Estimates, from a fitted model

# ML-estimated bulk modulus K [GPa]
Ti1.96Sn0.04CdO: 150
FeBe2Br6: 16
HgGa3NaTe2S4: 34
La3NdO6: 120
FeKI4: 12
Ta0.6Ti0.4Si2: 180
HgB2Se4: 48
RuMg2H6: 71